Compound & Space group & System & Theory & Remark & Result \\
\hline
Ru (0001) on a Si$_2$N$_2$O (010) (sinoite type) substrate & - & - & ML-r²SCAN+rVV10 with HSE06 band edges & - & n-type Schottky barrier 4.3 eV \\
Al$_2$MgSiN$_4$ & I$\bar{4}$2m, tetragonal & substitutional P impurity at the Si site & ML-HSE06 & further charges may be stable & (+1/0) CTL above the VBM 4.4 eV \\
Lu$_2$GeO$_5$ & C2/c, monoclinic & - & ML-r²SCAN & - & B$_0$ 108 GPa \\
amorphous silicon aluminum yttrium oxide (Al/(Si+Al+Y) = 0.2, Y/(Si+Al+Y) = 0.04) & - & - & ML-r²SCAN & a learned potential made the glass & estimated band gap including tail states 4.9 eV \\